{"formula": "Na3VSiO4(BO3)", "sg": "No. 11", "xc": "ML-r2SCAN+U", "remark": "without LO-TO splitting", "highest zone-center phonon [cm⁻¹]": 1391}
{"formula": "Sn2Ge3O8", "sg": "No. 12", "xc": "ML-r2SCAN+U", "remark": "without LO-TO splitting", "highest zone-center phonon [cm⁻¹]": 739}
{"formula": "Cu3SbS4", "sg": "No. 215", "xc": "ML-DFT-r2SCAN", "remark": "without LO-TO splitting", "highest zone-center phonon [cm⁻¹]": 313}
{"formula": "Ba2CaIn2O6", "sg": "No. 139", "xc": "ML-DFT-r2SCAN", "remark": "without LO-TO splitting", "highest zone-center phonon [cm⁻¹]": 623}
{"formula": "Zr3TaC4", "sg": "No. 166", "xc": "ML-DFT-r2SCAN", "remark": "without LO-TO splitting", "highest zone-center phonon [cm⁻¹]": 691}
{"formula": "Ba2TaMoO6", "sg": "No. 225", "xc": "ML-r2SCAN+U", "remark": "without LO-TO splitting", "highest zone-center phonon [cm⁻¹]": 789}
{"formula": "Zn3SrCa2W2O12", "sg": "No. 1", "xc": "ML-DFT-r2SCAN", "remark": "without LO-TO splitting", "highest zone-center phonon [cm⁻¹]": 854}
{"formula": "In6Au2C4SeS3", "sg": "P-4m2", "xc": "ML-DFT-r2SCAN", "remark": "without LO-TO splitting", "highest zone-center phonon [cm⁻¹]": 882}